Machine-learning estimates, not calculations

| crystal | symmetry | case | method | result |
|---|---|---|---|---|
| beta-Ga2O3 | C2/m, monoclinic | Al(Ga)-K(Ga) | ML-estimated HSE06 hybrid DFT | binding energy (positive if they attract) (Fermi level at the host's own trapped hole's level) 0.17 eV |
| wurtzite ZnO | P63mc | C on O's site next to Cd on Zn's site | ML-predicted HSE06 hybrid DFT | binding energy (positive if they attract) (C_O(-1) + Cd_Zn(0) → C_O–Cd_Zn(-1)) 0.27 eV |
| wurtzite GaN | P63mc | Hf on Ga's site next to interstitial Ga | ML-HSE06 hybrid DFT | binding energy (positive if they attract) (Fermi level at the conduction band's bottom) 0.65 eV |
| α-quartz SiO2 | - | C(O)-N(i) | surrogate HSE06 hybrid DFT | binding energy (positive if they attract) (C_O(+2) + N_i(+1) → C_O–N_i(+3)) 2.01 eV |
| zinc-blende InP | F-43m | vacancy of P next to interstitial Ni | ML-predicted HSE06 hybrid DFT | binding energy (positive if they attract) (v_P(+1) + Ni_i(0) → v_P–Ni_i(+1)) 0.78 eV |
| fluorite CaF2 | - | Be(Ca)-Ga(Ca) | surrogate HSE06 hybrid DFT | binding energy (positive if they attract) (between neutral defects) 0.58 eV |
| HfSiO4 | I41/amd | Mg on Hf's site next to P on Si's site | estimated HSE06 hybrid DFT | binding energy (positive if they attract) (Mg_Hf(-2) + P_Si(-3) → Mg_Hf–P_Si(-5)) -1.4 eV |
| rhombohedral perovskite LaAlO3 | - | Mg(Al)-Cr(i) | ML-estimated HSE06 hybrid DFT | binding energy (positive if they attract) (Mg_Al(-1) + Cr_i(0) → Mg_Al–Cr_i(-1)) 0.28 eV |
| C | Fd-3m | Mg on C's site next to interstitial Cr | ML-predicted HSE06 hybrid DFT | binding energy (positive if they attract) (Fermi level at mid-gap) 5.07 eV |
| w-AlN | - | As(N)-H(i) | ML-predicted HSE06 hybrid DFT | binding energy (positive if they attract) (As_N(+2) + H_i(+1) → As_N–H_i(+3)) -0.54 eV |
| monoclinic HfO2 | P21/c, monoclinic | F(O)-P(O) | ML-estimated HSE06 hybrid DFT | binding energy (positive if they attract) (F_O(+1) + P_O(+7) → F_O–P_O(+8)) -1.3 eV |
| ZB GaAs | - | Sc(Ga)-Cu(i) | ML-HSE06 hybrid DFT | binding energy (positive if they attract) (between neutral defects) 0.19 eV |
| InGaZnO4 | P2/m | P on Zn's site next to W on In's site, an ordered alloy | surrogate HSE06 hybrid DFT | binding energy (positive if they attract) (Fermi level at the conduction band's bottom) -0.18 eV |
| HfZrO4 | Pc, monoclinic | Mn(Hf)-Te(O), atomically ordered alloy | surrogate HSE06 hybrid DFT | binding energy (positive if they attract) (Mn_Hf(-1) + Te_O(+2) → Mn_Hf–Te_O(+1)) 2.09 eV |
| α-Al2O3 | R-3c, rhombohedral | As(O)-C(Al) | ML-estimated HSE06 hybrid DFT | binding energy (positive if they attract) (As_O(-1) + C_Al(-1) → As_O–C_Al(-2)) 2.72 eV |
| 2H-MoS2 | P63/mmc, hexagonal | In(Mo)-Ta(Mo) | estimated HSE06 hybrid DFT | binding energy (positive if they attract) (In_Mo(-1) + Ta_Mo(-1) → In_Mo–Ta_Mo(-2)) -0.48 eV |
| CuAu-I ordered InGaAs2 | P-4m2, tetragonal | Na(Ga)-Ti(Ga), atomically ordered alloy | ML-HSE06 hybrid DFT | binding energy (positive if they attract) (between neutral defects) 0.98 eV |
| rutile (TiO2) | - | P(O)-Va(Ti) | ML-estimated HSE06 hybrid DFT | binding energy (positive if they attract) (Fermi level at mid-gap) 3.35 eV |
| BN | F-43m | Cd on B's site next to interstitial Mn | estimated HSE06 hybrid DFT | binding energy (positive if they attract) (Cd_B(0) + Mn_i(+2) → Cd_B–Mn_i(+2)) 2.53 eV |
| zinc-blende GaSb | F-43m, cubic | Va(Sb)-Cr(i) | ML-estimated HSE06 hybrid DFT | binding energy (positive if they attract) (v_Sb(-1) + Cr_i(+1) → v_Sb–Cr_i(0)) 1.55 eV |
| hexagonal La2O3 | - | Nb(La)-Va(O) | surrogate HSE06 hybrid DFT | binding energy (positive if they attract) (Nb_La(-1) + v_O(-2) → Nb_La–v_O(-3)) 0.95 eV |
| monoclinic ZrO2 | - | Ti(Zr)-K(i) | estimated HSE06 hybrid DFT | binding energy (positive if they attract) (between neutral defects) 2.15 eV |
| alpha-SnO | P4/nmm | Mn on Sn's site next to Zr on Sn's site | ML-estimated HSE06 hybrid DFT | binding energy (positive if they attract) (Mn_Sn(+1) + Zr_Sn(0) → Mn_Sn–Zr_Sn(+1)) 0.16 eV |
| diamond cubic Si | Fd-3m, cubic | Au(Si)-Pd(Si) | ML-HSE06 hybrid DFT | binding energy (positive if they attract) (Fermi level at the conduction band's bottom) 1.37 eV |